These calculated values have been blurred a little, so none is exact

monoclinic ZrO2 (P21/c, monoclinic), magnesium–tantalum complex (MgZr–TaZr)
functional: approximate HSE06 hybrid DFT
(-1/-2) thermodynamic transition level above the valence band edge: 4.96 eV

HfO2 (Pca21), Al on Hf's site next to Si on Hf's site
functional: approximate HSE06 hybrid DFT
binding energy of the complex for Fermi level at the conduction band minimum (positive means attraction): 0.53 eV

monoclinic Ga2O3, aluminum–carbon complex (AlGa–CO)
functional: approximate HSE06 hybrid DFT
binding energy of the complex for neutral pair from neutral constituents (positive means attraction): -0.71 eV

wurtzite AlN (P63mc, hexagonal), carbon–calcium complex (CN–CaAl)
functional: approximate HSE06 hybrid DFT
binding energy of the complex for (C_N–Ca_Al)^{0} formed from C_N^{0} + Ca_Al^{0} (positive means attraction): 0.92 eV

3C-SiC (F-43m), N on C's site next to N on C's site
functional: approximate HSE06 hybrid DFT
binding energy of the complex for (N_C–N_C)^{+2} formed from N_C^{+1} + N_C^{+1} (positive means attraction): -0.79 eV

wurtzite GaN, boron–scandium complex (BGa–ScGa)
functional: approximate HSE06 hybrid DFT
binding energy of the complex for (B_Ga–Sc_Ga)^{+1} formed from B_Ga^{+1} + Sc_Ga^{0} (positive means attraction): 0.51 eV

diamond cubic Si (Fd-3m, cubic), silver at a substitutional site (AgSi)
functional: approximate HSE06 hybrid DFT
(-1/-2) thermodynamic transition level above the valence band edge: 0.79 eV